These calculated values have been blurred a little, so none is exact

crystal	case	method	remark	result
monoclinic HfO2	extra Li atom between lattice sites and Ba at a site normally held by Hf on neighbouring sites	approximate HSE06	the host may rearrange around Ba_Hf–Li_i(+1); the host may rearrange around Ba_Hf(0)	binding energy (positive if they attract) (Ba_Hf(0) + Li_i(+1) → Ba_Hf–Li_i(+1)) 0.95 eV
α-Al2O3	substitutional Y on the Al site next to Cl substituting for O	approximate HSE06	the host may rearrange around Cl_O–Y_Al(-1)	(+1/-1) level measured from the valence band maximum 8.04 eV